# A fitted model's guesses for possibly hypothetical materials

ML-r2SCAN run on KBaSr2Ca4Nb8S24 (Pmmm) finished: predicted energy gap = 0.00 eV
ML-r2SCAN run on CsNaO (C2/m), (100) surface finished: valence band maximum below the vacuum level = 1.76 eV
ML-HSE06 run on BiF3 (Fd-3m) finished: predicted energy gap = 6.28 eV
ML-r2SCAN+D3 run on amorphous Al0.07Sb0.32Te0.51S0.1 (remark: a learned potential made the glass) finished: energy of formation (E_form) = -0.12 eV/atom
ML-r2SCAN+rVV10 run on Ru(0001)/HfSiO4(101) (zircon type) interface (remark: this method failed a lab check) finished: work of interfacial separation per unit area = 1.39 J/m2
ML-HSE06 with spin–orbit coupling run on Si0.78125Ge0.21875/Si0.9375Ge0.0625 heterostructure, coherently strained to (001)-oriented Ge0.9Sn0.1 (remark: this method failed a lab check) finished: E_c(Si0.9375Ge0.0625) - E_c(Si0.78125Ge0.21875) = -0.11 eV
ML-r2SCAN with HSE06 band edges run on CaZrGeO5 (P-1), Cl_O (remark: further charges may be stable) finished: charge-state transition level (+/0) referenced to the VBM = 4.43 eV
ML-HSE06 with spin–orbit coupling run on In0.5625Ga0.4375As/In0.0625Al0.625Ga0.3125As0.875Sb0.125 heterostructure, coherently strained to (110)-oriented GaP (remark: this method failed a lab check) finished: E_v(In0.5625Ga0.4375As) - E_v(In0.0625Al0.625Ga0.3125As0.875Sb0.125) = 0.28 eV
ML-r2SCAN+rVV10 with HSE06 band edges run on P6/mmm TaB2(10-12) on Pnma LaCrO3(100) (remark: this method failed a lab check) finished: n-type SBH = 1.77 eV
ML-r2SCAN run on AgIn3Se5 (P1), (01-1) surface finished: specific surface energy = 0.41 J/m2
ML-r2SCAN+rVV10 run on CuMn2Xe4F20 (I-4) finished: predicted energy gap = 1.13 eV
ML-r2SCAN+rVV10 run on MgHg2Cd2Te5 (I-4m2) (remark: without LO-TO splitting) finished: highest Γ-point phonon frequency = 267 1/cm